Estimates from a network trained on simulations for materials that may not exist

At the ML-HSEsol level, V2ThHgO8 [I-4m2, no. 119] shows a predicted Eg of 4.02 eV.
According to ML-HSE06 with spin-orbit coupling, Si2BAs [I-42d] has a predicted Eg of 0.55 eV.
According to ML-HSE, Sn5ZrSr4O16 [Cm, no. 8] has a predicted Eg of 3.99 eV.
At the ML-HSE level, PuSr2K3O6 [C2/m, no. 12] shows a predicted Eg of 3.25 eV.
According to ML-HSE, Ru2MgSr6O12 [C2/m, no. 12] has a predicted Eg of 2.49 eV.
At the ML-HSE level, Pt2Sn3 [P63/mmc] shows a predicted Eg of 0.00 eV.
According to ML-HSE, CuZn3O9P2 [C2/m, no. 12] has a predicted Eg of 3.85 eV.
At the ML-HSE level, MnSi15(CN2)8N16 [P1] shows a predicted Eg of 2.00 eV.